Estimates, from a fitted model

N<sub>0.8</sub>Sb<sub>0.2</sub> exhibits an ML-estimated electron affinity EA of 3.21 eV.